ML estimates for possibly hypothetical materials:

Within ML-DFT-r2SCAN, Sc2Hf2Zr5 in #12 is found to have a plasma energy of 2.83 eV.
Al8Ga2Sn in #155 was studied in ML-DFT-r2SCAN, where its plasma energy equals 9.06 eV.
HfCr8Fe2Pd2 in C2/m was studied in ML-DFT-r2SCAN, where its plasma energy equals 1.84 eV.
Within ML-DFT-r2SCAN, ZrNi2AsN in #63 is found to have a plasma energy of 3.19 eV.
TbAl5Zn7Ga4Au6 in #115 was studied in ML-DFT-r2SCAN, where its plasma energy equals 5.60 eV.
ordered Ba2Al1.25In3.75Ru2 in #12 was studied in ML-DFT-r2SCAN, where its plasma energy equals 1.97 eV.
Within ML-DFT-r2SCAN, Li2Y8Sn2Te3C in #187 is found to have a plasma energy of 2.17 eV.
Ca3NiAl3Ge2 in #10 was studied in ML-DFT-r2SCAN, where its plasma energy equals 3.28 eV.
Within ML-DFT-r2SCAN, ZrTi4V in #12 is found to have a plasma energy of 2.39 eV.
Ti2W3N5 in #40 was studied in ML-DFT-r2SCAN, where its plasma energy equals 2.60 eV.
MgAl5Ga2 in #71 was studied in ML-DFT-r2SCAN, where its plasma energy equals 8.34 eV.
Within ML-DFT-r2SCAN, Mg4IrIn in #15 is found to have a plasma energy of 3.68 eV.